Estimates, from a fitted model

ML-estimated a lattice parameter [angstroms]
CsBrO2 (P42/ncm): 6.057
LuCo3Ge2 (P6/mmm): 5.281
BiPrRu (P6̄2m, No. 189): 7.98
Mg2GaSbO6 (R3): 5.087
Cs₃Cu₃Si₂ (R3̄m, No. 166): 7.24
CuF₆Sr (R3̄m, No. 166): 7.25
Mn₂Ni₃ (I4/mmm, No. 139): 3.222
Zn₀.₄Fe₁.₆CrO₄ (Fd3̄m, No. 227): 8.72
Lu0.84Y0.16VO4 (I41/amd): 7.14
AsGaNb₂Rh₂ (I4̄2d, No. 122): 6.56
Co₀.₁₄Ni₀.₈₆O₂ (P4₂/mnm, No. 136): 4.165
As₃Ba (P4/mmm, No. 123): 7.93
Cr₀.₆Mn₀.₃₆Zn₀.₂₄Fe₀.₆Co₀.₆Ni₀.₆O₄ (Fd3̄m, No. 227): 8.45
EuCd₀.₃In₀.₇ (Pm3̄m, No. 221): 4.705
Ga₂₁Ho₆Ni₇ (P4/mbm, No. 127): 6.137
Li₀.₀₉Na₀.₆₆Ba₀.₂₂Nb₀.₇₈Ti₀.₂₅O₃ (Pm3̄m, No. 221): 4.322